Machine-learning estimates, not calculations

{"formula": "monoclinic ZrO2", "sg": "P21/c", "case": "Fe at a Zr site beside Cl replacing an O atom", "xc": "surrogate HSE06", "complex binding energy, Cl_O(+1) + Fe_Zr(+1) → Cl_O–Fe_Zr(+2) [eV]": 0.61}
{"formula": "cubic Y2O3", "case": "interstitial N directly beside Hf on the Y sublattice", "xc": "ML-estimated HSE06", "binding energy (positive if they attract) (Fermi level at mid-gap) [eV]": 0.72}
{"formula": "beta-Si3N4", "case": "C_Si-Fe_Si complex", "xc": "ML-estimated HSE06", "energy lowering upon pairing, C_Si(+1) + Fe_Si(0) → C_Si–Fe_Si(+1) [eV]": 0.75}
{"formula": "wurtzite ZnO", "case": "Hf occupying one Zn site with Be at an interstitial site as its nearest neighbour", "xc": "ML-HSE06", "complex binding energy with E_F at the valence band's top [eV]": -1.79}
{"formula": "cubic BN", "case": "Re on B's site next to a vacancy of N", "xc": "estimated HSE06", "binding energy at E_F = the valence band's top [eV]": -1.23}
{"formula": "wurtzite AlN", "sg": "P63mc", "case": "arsenic at a nitrogen site paired with silicon substituting for aluminum", "xc": "estimated HSE06", "E_B (neutral) [eV]": 0.48}
{"formula": "monoclinic HfO2", "sg": "P21/c", "case": "N_O substitutional defect as a nearest neighbour of a vacancy on the O sublattice", "xc": "ML-estimated HSE06", "stabilization energy of the pair in N_O(-1) + v_O(+2) → N_O–v_O(+1) [eV]": 0.85}
{"formula": "α-Al2O3", "case": "complex of iron on the aluminum site and a N_O substitution", "xc": "ML-HSE06", "binding energy for Fe_Al(0) + N_O(-1) → Fe_Al–N_O(-1) [eV]": 0.48}
{"formula": "α-quartz SiO2", "sg": "P3221", "case": "complex of P at a Si site and interstitial K", "xc": "surrogate HSE06", "binding energy at E_F = mid-gap [eV]": -1.16}
{"formula": "zinc-blende SiGe", "case": "B_Si-Fe_Ge pair, an ordered alloy", "xc": "surrogate HSE06", "binding energy (positive if they attract) (between neutral defects) [eV]": 0.68}
{"formula": "litharge-type SnO", "case": "nearest-neighbor pair of a P_O substitution and a Li atom occupying a Sn site", "xc": "surrogate HSE06", "reaction energy gain for Li_Sn(-1) + P_O(-1) → Li_Sn–P_O(-2) [eV]": -0.2}
{"formula": "alpha-GaN", "case": "nearest-neighbour configuration of substitutional B on the Ga site and B at a site normally held by Ga", "xc": "surrogate HSE06", "complex binding energy with E_F at the valence band's top [eV]": 0.47}
{"formula": "fluorite CaF2", "case": "O_i defect and interstitial N on neighbouring sites", "xc": "estimated HSE06", "energy gain upon N_i(-1) + O_i(-2) → N_i–O_i(-3) [eV]": -0.56}
{"formula": "β-Ga2O3", "case": "As_Ga-Cd_Ga complex", "xc": "estimated HSE06", "pair binding energy (As_Ga(+2) + Cd_Ga(-1) → As_Ga–Cd_Ga(+1)) [eV]": 1.02}
{"formula": "rock-salt MgO", "case": "F_O-Ge_Mg pair", "xc": "ML-predicted HSE06", "binding energy evaluated at mid-gap [eV]": -0.97}
{"formula": "ZB GaAs", "case": "Al on Ga's site next to Si on As's site", "xc": "ML-predicted HSE06", "binding energy (attraction positive) for Al_Ga(0) + Si_As(-1) + h⁺ → Al_Ga–Si_As(0) [eV]": -0.09}
{"formula": "hexagonal La2O3", "case": "complex of Cd substituting for La and the B_La substitutional defect at nearest-neighbour separation", "xc": "surrogate HSE06", "association energy for B_La(-2) + Cd_La(-1) → B_La–Cd_La(-3) [eV]": 0.24}
{"formula": "cubic diamond (C)", "case": "substitutional B on the C site directly beside Cl on the C sublattice", "xc": "estimated HSE06", "fixed-charge binding energy (q = +2) [eV]": 4.09}
{"formula": "anatase TiO2", "case": "B_Ti-Fe_i pair", "xc": "ML-predicted HSE06", "binding energy (positive if they attract) (between neutral defects) [eV]": 3.55}
{"formula": "3C-SiC", "sg": "F-43m", "case": "Mo on C's site next to Zn on Si's site", "xc": "ML-predicted HSE06", "complex binding energy with E_F at the valence band's top [eV]": 1.86}
{"formula": "tetragonal SrTiO3", "case": "complex of a single B atom replacing Sr and Mg at a site normally held by Sr at nearest-neighbour separation", "xc": "ML-HSE06", "binding energy in the neutral charge state [eV]": 0.02}
{"formula": "zinc-blende InP", "case": "Co interstitial beside Zn replacing an In atom", "xc": "ML-HSE06", "binding energy (positive if they attract) (Zn_In(-1) + Co_i(+1) → Zn_In–Co_i(0)) [eV]": 0.53}
{"formula": "HfZrO4", "sg": "Pc", "case": "complex of a La_Hf substitution and a fluorine atom at an interstitial site, an ordered alloy", "xc": "ML-estimated HSE06", "neutral complex dissociation energy [eV]": 1.5}
{"formula": "zinc-blende AlAs", "case": "substitutional P on the As site adjacent to the Mo-on-Al substitution", "xc": "ML-predicted HSE06", "pair binding energy (Mo_Al(+2) + P_As(0) → Mo_Al–P_As(+2)) [eV]": 0.08}
{"formula": "2H-WSe2", "case": "Ag substituting for W in the first coordination shell of a single K atom replacing W", "xc": "surrogate HSE06", "binding energy evaluated at the valence band's top [eV]": 1.47}
{"formula": "rutile SnO2", "case": "La atom occupying a Sn site next to Si replacing a Sn atom", "xc": "ML-HSE06", "binding energy, neutral complex from neutral partners [eV]": 1.02}
{"formula": "alpha-quartz GeO2", "sg": "P3121", "case": "first-neighbour pair formed by Te substituting for O and an interstitial F atom", "xc": "surrogate HSE06", "defect-pair binding energy for Te_O(0) + F_i(0) → Te_O–F_i(0) [eV]": 1.81}
{"formula": "diamond-cubic Ge", "sg": "Fd-3m", "case": "nearest-neighbor pair of an extra, interstitial carbon atom and sulfur replacing a germanium atom", "xc": "ML-HSE06", "binding energy (positive if they attract) (S_Ge(0) + C_i(0) → S_Ge–C_i(0)) [eV]": 2.15}
{"formula": "bixbyite In2O3", "sg": "Ia-3", "case": "S-on-O substitution directly beside H at an interstitial site", "xc": "surrogate HSE06", "neutral-state association energy [eV]": 0.15}
{"formula": "sinoite (disilicon dinitride oxide)", "case": "complex of a vanadium interstitial defect and a H interstitial defect", "xc": "ML-HSE06", "binding energy of the complex (positive means attraction) for H_i (q = -1) + vanadium_i (q = 0) ⇌ (H_i-vanadium_i) (q = -1) [eV]": 0.87}
{"formula": "silicon", "case": "Mn_i defect as a nearest neighbour of substitutional In on the Si site", "xc": "ML-predicted HSE06", "neutral-state association energy [eV]": 1.54}